Output of a DFT surrogate for real and hypothetical materials:

Calculations on C2/c Pd₅B₂(100) with a Pm3̄m NiAl(110) overlayer with ML-r2SCAN+rVV10 (remark: this method failed a lab check) yield an ideal work of separation of 3.22 J/m^2.
With ML-DFT-r2SCAN, we obtain for the (10-10) surface of K7NaFe8O12 (space group R32) a surface formation energy of 0.58 J/m^2.
Calculations on Ia-3 In2O3(110) on Pmn21 Cu2CdSiSe4(010) with ML-r2SCAN+rVV10 with HSE06 band edges yield a hole barrier from In₂O₃ into Cu₂CdSiSe₄ of -1.87 eV.
Calculations on niobium dissolved at low concentration in Mo (molybdenum) with ML-DFT-r2SCAN yield a solution enthalpy referenced to the pure solute element of -0.48 eV.
Calculations on gallium dissolved at low concentration in Pt (platinum) with ML-DFT-r2SCAN yield a solution enthalpy referenced to the pure solute element of -1.84 eV.
Calculations on ScTi₂N₃ (space group I4/mmm, No. 139) with ML-DFT-r2SCAN yield a shear modulus of 195 GPa.
Calculations on Y₂Ir₃Zn (space group P6₃/mmc, No. 194) with ML-r2SCAN, from the Fermi surface yield an average Drude plasma frequency of 3.15 eV.
Calculations on P6₃/mmc Ti(0001) deposited on Cmcm BaPdS₂(010) with ML-r2SCAN+rVV10 with HSE06 band edges (remark: this method failed a lab check) yield an Ec − EF at the interface of -0.03 eV.
Calculations on Mn₂Ga₂₁B₆ (space group Fm3̄m, No. 225) with ML-DFT-r2SCAN yield a predicted bandgap energy of 0.00 eV.
With ML-DFT-r2SCAN, we obtain for a neutral O vacancy in BaNbV2O8 (space group C2/m) (O-rich) a ΔEf of 4.76 eV.
Calculations on a (101̄4)-oriented Y₇MnW₄N₁₆ surface (space group R3̄m, No. 166) with ML-DFT-r2SCAN yield a work function Φ of 3.82 eV.
With ML-r2SCAN+U, we obtain for Ba₂V(BO₃)₂ (space group C2/m, No. 12) (remark: without LO-TO splitting) a highest optical phonon frequency at Γ of 1242 cm^-1.
With ML-DFT-r2SCAN, we obtain for Al4As2O9 (space group Pbam) a total (electronic + ionic) dielectric constant of 8.3.
Calculations on amorphous Ga0.6La0.4O1.5 on Si3Ge with ML-r2SCAN with hybrid band edges (remark: a learned potential made the glass; this method failed a lab check) yield a CBO (Ga₀.₆La₀.₄O₁.₅ relative to Si₃Ge) of 1.05 eV.
With ML-r2SCAN+rVV10 with HSE06 band edges, we obtain for the Zn(0001)–single-layer PdS₂ interface (remark: this method failed a lab check) an Ec − EF at the interface of 0.49 eV.
With ML-DFT-r2SCAN, we obtain for glassy silicon yttrium oxide (Y/(Si+Y) = 0.33) (remark: a learned potential made the glass) a form. energy of -3.20 eV/atom.
With ML-HSE06 + SOC, we obtain for the In₀.₅₆₂₅Al₀.₄₃₇₅As₀.₆₂₅P₀.₃₇₅–InSb heterointerface, strained to Al₀.₉₃₇₅Ga₀.₀₆₂₅As (001) (remark: this method failed a lab check) a hole barrier from In₀.₅₆₂₅Al₀.₄₃₇₅As₀.₆₂₅P₀.₃₇₅ into InSb of -1.63 eV.
Calculations on Bi₃PtGe₂O₁₁ (space group Pnnn, No. 48) with ML-DFT-r2SCAN yield a shear modulus of 66 GPa.
With ML-r2SCAN+rVV10, we obtain for LiTlO (space group Iba2, No. 45) (remark: without LO-TO splitting) a highest optical phonon frequency at Γ of 543 cm^-1.
With ML-r2SCAN+rVV10, we obtain for Fd3̄m Si(100) with a Pnma YF₃(010) overlayer, fit 2 (remark: this method failed a lab check) an ideal work of separation of 0.46 J/m^2.
With ML-r2SCAN on a learned potential's paths, we obtain for Ba migration by the vacancy mechanism in BaSi2O5 (space group Cmce) (charge: 2, path: the easiest) a diffusion energy barrier of 2.00 eV.
With ML-r2SCAN+rVV10, we obtain for Ba2ZrSe2S2 (space group I4/mmm) a bulk modulus of 59 GPa.
With ML-DFT-r2SCAN, we obtain for PdCoO₂ on an O-terminated diamond(111) substrate an interface energy of -3.97 J/m^2.
With ML-DFT-r2SCAN, we obtain for a (112)-oriented RbKHfO₃ surface (space group C2/c, No. 15) a N adsorption energy (r2SCAN) of 1.84 eV.